# Output of a DFT surrogate for known or invented materials

ML-r²SCAN+rVV10 gives La4SbPo7 (P-4m2) a modulus of rigidity (G) of 26.2 GPa.

ML-r²SCAN+rVV10 with HSE06 band edges predicts that Zr(0001) on ZrO2(110) (polar orthorhombic hafnia structure) has an n-type SBH of 1.11 eV.

ML-r²SCAN+rVV10 gives Ga2GeSiTe2 (R3m) a me* of 0.272 mₑ.

ML-PBEsol gives La3AgN3 (P4/mmm) a modulus of rigidity (G) of 54 GPa.

ML-r²SCAN+rVV10 predicts that AgGeIO6 (P312) has a bulk modulus B0 of 98 GPa.

ML-r²SCAN predicts that LaNiIO6 (P312) has a bulk modulus B0 of 131 GPa.

ML-r²SCAN gives the (110) surface of Si5O4Se6 (P42/m) a valence band maximum below the vacuum level of 6.16 eV.

ML-r²SCAN gives the interchange of one O atom and one Zr atom in Zr5O2C3 (R-3m) (charge: 0) a formation energy of a close antisite pair of 9.43 eV.

ML-r²SCAN+rVV10 with HSE06 band edges predicts that the orthorhombic LaInO3(100)/wurtz-stannite Cu2ZnSiS4(010) heterointerface has a valence band offset Ev(film) − Ev(substrate) of -1.87 eV.

an ML model of a dielectric-dependent hybrid+SOC predicts that the LaInO3/PbZrxTi1−xO3 (x = 0.25) heterojunction grown on Ba0.5Sr0.5TiO3(001) (remark: this method failed a lab check) has a conduction band offset Ec(second layer) − Ec(first layer) of -1.72 eV.

ML-r²SCAN predicts that ZrGe on 6H-SiC(000-1) has an interfacial energy of 1.98 J/m2.

ML-r²SCAN predicts that Sr3MgSc4Se8F4 (Cc) has a bulk modulus B0 of 58 GPa.